Machine-learning estimates for known or invented materials

In2O2 (Pbam), (010) slab by ML-r²SCAN -> ionization potential 5.88 eV